| compound | space group | case | method | result |
|---|---|---|---|---|
| Li2ZnSnS4 | I-4 | - | ML-DFT-r2SCAN | static dielectric constant 7.5 |
| HfCo2Fe | Pnma | neutral missing Co atom (VCo), cobalt-rich environment | ML-DFT-r2SCAN | formation energy 1.55 eV |